Within ML-r²SCAN+rVV10 with HSE06 band edges, Fddd Sc2S3 (001)/Fm-3m HfO2 (111) is found to have a valence band step from HfO2 to Sc2S3 of 2.0 eV.